{"compound": "Ge3Al2Sn4", "space_group": "C2/m", "method": "ML-r2SCAN meta-GGA", "formation energy [eV atom⁻¹]": 0.05}
{"compound": "Ge2OF3", "space_group": "Cmcm, orthorhombic", "method": "ML-r²SCAN+U", "formation energy [eV atom⁻¹]": -2.05}